ML-HSE06 + spin-orbit coupling gives the junction between ZnSeTe (56.25% Te) and SiGe (56.25% Ge) (substrate: Ge(110)) (remark: this method failed a lab check) a CBO (Si<sub>0.4375</sub>Ge<sub>0.5625</sub> − ZnSe<sub>0.4375</sub>Te<sub>0.5625</sub>) of -0.42 eV.